ML-r2SCAN gives VNi4IrOs2 in Amm2 a ħω_p of 3.36 eV.
ML-r²SCAN+rVV10, from the Fermi surface gives trigonal Sn2Ir in P-3m1 a ⟨ω_p⟩ of 6.00 eV.
ML-r2SCAN gives Ca2ScCo3As4 in P-4m2 a ħω_p of 2.61 eV.
ML-r2SCAN gives Y3SnB7 in Cmcm a ħω_p of 2.68 eV.
ML-r2SCAN predicts that Nd4AlZn2Si12 in I-4 has a ħω_p of 3.19 eV.
ML-r2SCAN gives orthorhombic PtCa in Pnma a ħω_p of 1.86 eV.
ML-r2SCAN gives cubic ZnAuPtPd in F-43m a ħω_p of 6.24 eV.
ML-r2SCAN gives monoclinic Co2In3Zn6Zr2Mg18 in Cm a ħω_p of 2.62 eV.
ML-r2SCAN predicts that CuAu2Zn6 in Immm has a ħω_p of 7.87 eV.
ML-r2SCAN predicts that tetragonal Ga2WTi2 in P4/mbm has a ħω_p of 3.76 eV.
ML-r2SCAN predicts that tetragonal Au3PdCa4 in I4/mmm has a ħω_p of 5.96 eV.
ML-r²SCAN+rVV10 predicts that tetragonal Ge3Te in P4/mmm has a ħω_p of 6.75 eV.